Estimated by a model fitted to DFT

Task: estimate the ML-r2SCAN+rVV10 result for a tetragonal SrGa4(101)/hexagonal La(0001) junction.
Answer: work of separation 2.87 J/m²

Task: estimate the ML-r2SCAN+rVV10 result for a FeB-type ZrGe(001)/trigonal BiPO4(0001) junction (remark: this method failed a lab check: work of separation).
Answer: work of separation 1.59 J/m²

Task: estimate the ML-r2SCAN+rVV10 result for Nb(110) bonded to TiSi(001) (FeB structure) (remark: this method has passed no lab check, and failed one on pairs that react).
Answer: work of separation 3.69 J/m²

Task: estimate the ML-r2SCAN+rVV10 result for an orthorhombic YGe(010)/cubic ScPdSb(110) junction (remark: this method failed a lab check: work of separation).
Answer: work of separation 1.91 J/m²

Q: What does ML-r2SCAN+rVV10 give for I-4 Ti3Ge(110) on Fm-3m MgS(100) (remark: this method failed a lab check: work of separation)?
A: The work of separation is 1.1 J/m².

Q: What does ML-r2SCAN+rVV10 give for a hexagonal BeO(10-10)/trigonal MgBr2(0001) junction?
A: The work of separation is 0.24 J/m².

Q: What does ML-r2SCAN+rVV10 give for a tetragonal Ni3P(110)/cubic Mg3NF3(100) junction (remark: this method failed a lab check: work of separation)?
A: The work of separation is 1.44 J/m².

Q: What does ML-r2SCAN+rVV10 give for a cubic MgAu(110)/cubic CoSi2(111) junction?
A: The work of separation is 2.17 J/m².

Task: estimate the ML-r2SCAN+rVV10 result for a hexagonal Ti2GaC(10-10)/cubic CdTe(110) junction (remark: this method failed a lab check: work of separation).
Answer: work of separation 0.82 J/m²

Q: What does ML-r2SCAN+rVV10 give for a hexagonal Sr3GaN3(0001)/cubic CeO2(111) junction?
A: The work of separation is 1.11 J/m².

Task: estimate the ML-r2SCAN+rVV10 result for P42/mnm SnO2(101) on Pnma Sr2Sn(100).
Answer: work of separation 2.06 J/m²

Q: What does ML-r2SCAN+rVV10 give for Pnma Ni2Si(100) on P4/mmm FePt(001)?
A: The work of separation is 4.5 J/m².

Task: estimate the ML-r2SCAN+rVV10 result for Fm-3m RbCl(100) on I4/mmm Ba2ZrO4(001).
Answer: work of separation 0.34 J/m²

Task: estimate the ML-r2SCAN+rVV10 result for Pm-3m ScAl3(110) on P4mm BaTiO3(110) (remark: this method failed a lab check: work of separation).
Answer: work of separation 1.95 J/m²

Q: What does ML-r2SCAN+rVV10 give for a C15 ZrW2(110)/hexagonal Dy(10-10) junction?
A: The work of separation is 3.72 J/m².

Q: What does ML-r2SCAN+rVV10 give for P63/mmc Ta3AlC2(0001) on Fm-3m ScSb(100)?
A: The work of separation is 2.78 J/m².

Q: What does ML-r2SCAN+rVV10 give for a tetragonal Ba3SiO5(112)/TiO2(101) (I41/amd) junction?
A: The work of separation is 0.96 J/m².

Q: What does ML-r2SCAN+rVV10 give for P4/mmm Sr2Nb5O9(001) on P63/mmc Ho(10-11)?
A: The work of separation is 2.41 J/m².

Q: What does ML-r2SCAN+rVV10 give for Pd(001) on Si-ended W5Si3(110) (W5Si3 structure) (remark: this method has passed no lab check, and failed one on pairs that react)?
A: The work of separation is 4.1 J/m².

Task: estimate the ML-r2SCAN+rVV10 result for a tetragonal Bi2O2Te(103)/β-Mg2V2O7(001) junction.
Answer: work of separation 0.71 J/m²

Task: estimate the ML-r2SCAN+rVV10 result for a tetragonal Mn3Ga(001)/pyrochlore La2Sn2O7(100) junction (remark: this method failed a lab check: work of separation).
Answer: work of separation 2.07 J/m²

Task: estimate the ML-r2SCAN+rVV10 result for a cubic Mo3Ga(110)/bcc Na(110) junction.
Answer: work of separation 1.43 J/m²

Q: What does ML-r2SCAN+rVV10 give for a cubic YP(100)/hexagonal Zr5Ge3(10-10) junction?
A: The work of separation is 2.34 J/m².

Q: What does ML-r2SCAN+rVV10 give for a cubic ScSe(100)/cubic Li2Te(111) junction (remark: this method failed a lab check: work of separation)?
A: The work of separation is 0.46 J/m².